ML estimates for real and hypothetical materials:

- Br1 Te1 Y1 (Pmmn): ML-DFT (r2SCAN) shear modulus 11.3 GPa
- Al4 Cu1 Rh3 (P4/mmm): ML-DFT (r2SCAN) bulk modulus 193 GPa
- Ga1 Rb3 Se3 (C2/m): ML-DFT (r2SCAN) electronic permittivity 3.67
- In0.3125Ga0.6875As0.125Sb0.875/In0.5625Al0.4375P on GaSb(001): ML-HSE06+SOC (remark: this method failed a lab check) hole barrier from the first layer into the second 0.93 eV
- non-crystalline ZnO-GeO$_{2}$ (molar ratio 88:12): ML-r²SCAN+rVV10 (remark: a learned potential made the glass) density 5.36 g/cm³
- Ag3 Nb1 O4 (C2/c), (110) slab, from the bulk band edges: ML-DFT (r2SCAN) ionization energy 5.30 eV
- Mo8 O48 Ti7 Zn8 Zr1 (P312): ML-r²SCANh estimated band gap 3.65 eV
- Fe2 Ge1 O5 (Pnnm), Fe–Ge antisite pair, charge: 0: ML-DFT (r2SCAN) energy to exchange two nearby atoms 1.22 eV